## cubic GaAs(110)/rhombohedral La₄Ti₃O₁₂(101̄4) heterostructure
ML-r2SCAN+rVV10 with HSE06 band edges results
valence band step from La₄Ti₃O₁₂ to GaAs: 3.20 eV

## Si₃C₂ (No. 166)
ML-r2SCAN+rVV10 results
E_form: 0.03 eV/atom

## Ag₂CrS₄ (2L)
ML-r2SCAN+rVV10 results
remark: this method failed a lab check
interfacial work of separation: 0.298 J/m^2

## 1L h-BN contacted by Nb₂CS₂
ML-r2SCAN+rVV10 with HSE06 band edges results
remark: this method failed a lab check
n-type SBH: 3.98 eV

## Sr3HgPdO6 (R-3c)
ML-HSE06 hybrid DFT results
estimated band gap E_g: 3.21 eV

## rhombohedral BaSnF₆(101̄0)/tetragonal BiOF(001) interface
ML-r2SCAN+rVV10 results
remark: this method failed a lab check
separation work: 0.41 J/m^2

## NbIn₃₁P₃₂ (No. 215)
ML-r2SCAN meta-GGA results
remark: without LO-TO splitting
highest optical phonon frequency at Γ: 354 1/cm

## Li₃GaMo₂O₆(AsO₄)₂ (No. 2)
ML-r2SCAN meta-GGA results
static dielectric constant κ: 15.2